Formula, Space group, Theory, Unscreened Drude ħω_p [eV]
Co₂NbMn, Fm3̄m, ML-r2SCAN meta-GGA, 4.1
Ba₂Sr₃Ca₂Dy₃₅Bi₇Ru₁₄, Cmmm, ML-r2SCAN meta-GGA, 1.8
V₂Ru₃In, P4/mmm, ML-r2SCAN meta-GGA, 3.4
ordered SrGe₀.₅Si₀.₅, Ia3̄d, ML-r2SCAN meta-GGA, 2.2
CuZrSnS4, Imma, ML-r2SCAN meta-GGA, 2.5
Sr₂YPd₂Zn, Ibam, ML-r2SCAN meta-GGA, 3.0
Rh₆CoIn₅, Immm, ML-r2SCAN meta-GGA, 3.5
Ni₅AuAl₆, Cmmm, ML-r2SCAN meta-GGA, 6.8
ZrV₂Te, Cmcm, ML-r2SCAN meta-GGA, 2.4
Sr₂LaIr, Amm2, ML-r2SCAN+rVV10, 2.3
Mg₄ZrTi₅Al₆Ni, P3̄m1, ML-r2SCAN meta-GGA, 2.4
Ca₂Y₃Cu₂Ag₁₀Pd₃, P222₁, ML-r2SCAN meta-GGA, 4.3
Ti9Al3Ga6Ni3W, I4mm, ML-r2SCAN meta-GGA, 1.9
Y17In9Ni3Ru2Rh, Cm, ML-r2SCAN meta-GGA, 1.8
Y4Au3Ga16, P4/mmm, ML-r2SCAN meta-GGA, 3.9
MoVS₄, C2/m, ML-r2SCAN+rVV10, 1.8
Mn₂Pd₄AlRu, P4/nmm, ML-r2SCAN meta-GGA, 3.7
CoNb7, Fm-3m, ML-r2SCAN meta-GGA, 5.9
AgMn6Ga5, Cmmm, ML-r2SCAN meta-GGA, 3.6
MgIrGa₂, Cmcm, ML-r2SCAN meta-GGA, 5.3
Nd₃BiO, P4̄3m, ML-r2SCAN+rVV10, 3.3
Y₅P₄S, Immm, ML-r2SCAN meta-GGA, 3.5
Sc₆RuIn₂, P6̄2m, ML-r2SCAN meta-GGA, 2.4
Ba2Y3Zn4Ga, P-4m2, ML-r2SCAN meta-GGA, 2.7
Sr₃Zr₁₈Be₃Ga₂Ge₁₀, P31m, ML-r2SCAN meta-GGA, 2.2
Hf₃Sc₃Ge₂C₂, C2/m, ML-r2SCAN meta-GGA, 2.8
YRu₂GaSn, P4/nmm, ML-r2SCAN meta-GGA, 3.4
Er₂YTe₄, Fm3̄m, ML-r2SCAN+rVV10, 3.3
BaAu₂GaGe, P4/nmm, ML-r2SCAN meta-GGA, 4.7
Ca₃Re₄Ge₂, C2/m, ML-r2SCAN meta-GGA, 2.7
Zr₆Tc₅Au, P3̄m1, ML-r2SCAN meta-GGA, 4.5
Zn3Ga4, C2/m, ML-r2SCAN meta-GGA, 8.2